Estimated by a model fitted to DFT

We ran ML-estimated r2SCAN+rVV10 on Ta<sub>5</sub>Si<sub>3</sub>(101) [I4/mcm] on a MoGe<sub>2</sub>(001) [Pnma] substrate and found that its W<sub>sep</sub> is 3.9 J/m2.
We ran ML-estimated r2SCAN+rVV10 on VB<sub>2</sub>(10-11) [P6/mmm] on a TaN(100) [Fm-3m] substrate and found that its W<sub>sep</sub> is 3 J/m2.
We ran ML-estimated r2SCAN+rVV10 on Zr<sub>2</sub>InN(0001) [P6<sub>3</sub>/mmc] on a Cu<sub>2</sub>GeTe<sub>3</sub>(010) [Imm2] substrate and found that its W<sub>sep</sub> is 2.6 J/m2.
We ran ML-estimated r2SCAN+rVV10 on PtTe<sub>2</sub>(0001) [P-3m1] on a MgAl<sub>2</sub>C<sub>2</sub>(0001) [P-3m1] substrate (remark: this method failed a lab check: work of separation) and found that its W<sub>sep</sub> is 0.7 J/m2.